Machine-learning estimates, not calculations

Im-3m Na(110) on P63/mmc PtSn(10-11); ML-r2SCAN+rVV10; work per unit area to separate the interface into two free surfaces: 1.83 J/m2
P-3m1 Ni2In3(01-11) on Fm-3m CaS(100); ML-r2SCAN+rVV10 (remark: this method failed a lab check: work of separation); work per unit area to separate the interface into two free surfaces: 0.59 J/m2
Pd(001) on PtSi(011) (MnP structure); ML-r2SCAN+rVV10 (remark: this method has passed no lab check, and failed one on pairs that react); reversible work per unit area to separate the interface into two free surfaces: 3.87 J/m2
CuAu(101)/N-ended ε-TaN-type TaN(11$\bar{2}$1); ML-r2SCAN+rVV10 (remark: this method has passed no lab check, and failed one on pairs that react); reversible work per unit area to separate the interface into two free surfaces: 2.17 J/m2
CaTi$_{2}$O$_{4}$(010) (Cmcm)/Ni$_{3}$Si(110) (Pm$\bar{3}$m) interface; ML-r2SCAN+rVV10; work per unit area to separate the interface into two free surfaces: 2.64 J/m2
ErMg(110) (Pm$\bar{3}$m)/Ba$_{2}$ZnSb$_{2}$(011) (Ibam) interface; ML-r2SCAN+rVV10 (remark: this method failed a lab check: work of separation); work per unit area to separate the interface into two free surfaces: 1.34 J/m2
Bi$_{4}$Se$_{3}$(0001) (R$\bar{3}$m)/B(10$\bar{1}$1) (R$\bar{3}$m) interface; ML-r2SCAN+rVV10 (remark: this method failed a lab check: work of separation); work per unit area to separate the interface into two free surfaces: 2.11 J/m2
P63/mmc V2AlC(0001) on Pnma ZrPtGe(100); ML-r2SCAN+rVV10; work per unit area to separate the interface into two free surfaces: 4.04 J/m2
NbP(103) (I4$_{1}$md)/MgF$_{2}$(100) (P4$_{2}$/mnm) interface; ML-r2SCAN+rVV10 (remark: this method failed a lab check: work of separation); work per unit area to separate the interface into two free surfaces: 0.3 J/m2
Ag$_{2}$SeO$_{4}$(001) (Fddd)/BaMg$_{2}$P$_{2}$(0001) (P$\bar{3}$m1) interface; ML-r2SCAN+rVV10; work per unit area to separate the interface into two free surfaces: 1.28 J/m2
YPt$_{2}$(110) (Fd$\bar{3}$m)/LaCuO$_{3}$(11$\bar{2}$0) (R$\bar{3}$c) interface; ML-r2SCAN+rVV10; work per unit area to separate the interface into two free surfaces: 3.81 J/m2
Im-3m W(100) on Cmcm CaSO4(001); ML-r2SCAN+rVV10 (remark: this method failed a lab check: work of separation); work per unit area to separate the interface into two free surfaces: 0.81 J/m2